compound & space group & method & incompressibility [GPa] \\
\hline
MgTa$_{6}$Al$_{5}$ & C2/m & ML-r²SCAN & 155 \\
ZrPt$_{4}$P$_{2}$ & P4$_{2}$/mnm & ML-r²SCAN & 220 \\